These calculated values have been blurred a little, so none is exact

crystal; symmetry; case; theory; remark; result
α-Al2O3; -; Mn atom at an interstitial site [+3], unpaired electrons: 2; approximate r2SCAN; "If the spin changes on the way, to 4 unpaired electrons, the barrier in r2SCAN could be as low as 2.45 eV; In HSE06 the form with 4 unpaired electrons is 0.11 eV lower, and its own barrier is 2.27 eV"; kinetic barrier to long-range diffusion (in all three dimensions) 3.66 eV
SiC; P63mc; Mn migration by the interstitial mechanism, 4H, charge +2, unpaired electrons: 5; approximate r2SCAN; -; migration enthalpy (within the (0 0 1) plane) 1.87 eV
wurtzite GaN; -; F interstitial paired with a F_i interstitial; approximate HSE06; "the host may rearrange around F_i–F_i(+2); a lower state of F_i–F_i(+2) may be missing; the host may rearrange around F_i–F_i(+1)"; energy of the +2/+1 transition above the valence band top 1.06 eV
Hf0.5Zr0.5O2 in hafnia's polar orthorhombic form, with Hf and Zr in alternate (001) planes; -; Al on Hf's site next to W on Hf's site; approximate HSE06; "some electrons of Al_Hf–W_Hf(-4) may be the host's own; Al_Hf–W_Hf(-4) may not be converged; some electrons of W_Hf(-3) may be the host's own"; binding energy (positive if they attract) (Al_Hf(-1) + W_Hf(-3) → Al_Hf–W_Hf(-4)) -0.22 eV
diamond; -; H interstitial paired with the Be_C substitutional defect at nearest-neighbour distance; approximate HSE06; -; energy released by the reaction Be_C(-1) + H_i(+1) → Be_C–H_i(0) 3.51 eV
rutile (TiO2); -; Mg substituting for Ti next to a missing O atom; approximate HSE06; "sensitive to the host's soft mode; the host may rearrange around Mg_Ti–v_O(+2)"; binding energy associated with Mg_Ti(0) + v_O(+2) → Mg_Ti–v_O(+2) 0.3 eV
ZnSe; -; 0 state of Si_i, zinc-blende; approximate HSE06; -; diffusion barrier (in all three dimensions) 0.85 eV
monoclinic HfO2; -; N on O's site next to Sc on Hf's site; approximate HSE06; -; charge transition level (+1/-2) below the conduction band minimum 3.64 eV
cubic CdTe; -; complex of substitutional As on the Te sublattice and a V_Te vacancy; approximate HSE06; the host may rearrange around As_Te–v_Te(-1); pair binding energy (As_Te(-1) + v_Te(0) → As_Te–v_Te(-1)) 0.19 eV
β-Si3N4; -; substitutional B on the Si sublattice paired with C substituting for N; approximate HSE06; -; +1/0 transition level relative to the CBM (downward) 4.67 eV
wurtzite ZnO; -; Zn vacancy beside Si replacing a Zn atom; approximate HSE06; -; charge-conserving binding energy for Si_Zn(+2) + v_Zn(0) → Si_Zn–v_Zn(+2) 0.64 eV
rhombohedral LaAlO3; -; Mg substituting for Al paired with a vacant O site; approximate HSE06; -; binding energy (positive if they attract) (Mg_Al(-1) + v_O(+2) → Mg_Al–v_O(+1)) 0.42 eV
Sc2O3; -; diffusing Zn interstitials, q = +2, bixbyite; approximate r2SCAN; -; energy barrier for diffusion (excluding formation) (in all three dimensions) 0.32 eV
fluorite CaF2; -; vacancy of Ca next to a vacancy of Ca; approximate HSE06; "the host may rearrange around v_Ca–v_Ca(-2); v_Ca–v_Ca(-3) may not be converged"; (-2/-3) level measured from the valence band maximum 3.66 eV
orthorhombic Si2N2O; -; N on the O sublattice and the V_O defect side by side; approximate HSE06; -; charge-neutral pair binding energy -0.16 eV
zinc-blende InP; F-43m; Cd on the In sublattice and C at a site normally held by P side by side; approximate HSE06; C_P–Cd_In can rearrange into a lower defect; transition level above valence band (-1/-2) 0.71 eV
α-quartz SiO2; -; interstitial H next to interstitial H; approximate HSE06; H_i–H_i(+2) is lower with its parts further apart; thermodynamic +2/0 level above the valence band 2.7 eV
diamond cubic Si; Fd-3m; nearest-neighbour configuration of the Ga-on-Si substitution and an extra Mn atom between lattice sites; approximate HSE06; -; binding energy (positive if they attract) (Ga_Si(-1) + Mn_i(+1) → Ga_Si–Mn_i(0)) 0.75 eV
hexagonal La2O3; -; single N atom replacing O and the Hf_La substitutional defect on neighbouring sites; approximate HSE06; "the host may rearrange around Hf_La–N_O(+6); Hf_La–N_O(+6) may not be converged; Hf_La–N_O(+5) may not be converged"; transition level below conduction band (+6/+5) 4.39 eV
α-quartz GeO2; P3121; Al on Ge's site next to Y on Ge's site; approximate HSE06; "Al_Ge–Y_Ge can rearrange into a lower defect; the host may rearrange around Al_Ge–Y_Ge(+2); Y_Ge can rearrange into a lower defect; the host may rearrange around Y_Ge(+2); a lower state of Y_Ge(+2) may be missing"; Fermi-level-dependent binding energy at the host's own trapped hole's level 0.05 eV
monoclinic ZrO2; -; substitutional Sc on the Zr site adjacent to Ta occupying one Zr site; approximate HSE06; the host may rearrange around Sc_Zr(+1); binding energy (positive if they attract) (Sc_Zr(+1) + Ta_Zr(+1) → Sc_Zr–Ta_Zr(+2)) 0.13 eV
NiSi2; -; Pd_Ni with a neighbouring V_Ni, fluorite-type; approximate r2SCAN; In r2SCAN the search met a form with two or more host atoms on other elements' sites, 2.0 eV under the path's top; kinetic barrier to long-range diffusion (in all three dimensions) 3.38 eV
zinc-blende GaAs; -; Ga vacancy and Si at a site normally held by As on neighbouring sites; approximate HSE06; "Si_As–v_Ga can rearrange into a lower defect; v_Ga can rearrange into a lower defect"; binding energy with the Fermi level at mid-gap -0.3 eV
MgO; Fm-3m; N on O's site next to interstitial H; approximate HSE06; -; charge-conserving binding energy for N_O(0) + H_i(+1) → N_O–H_i(+1) 0.98 eV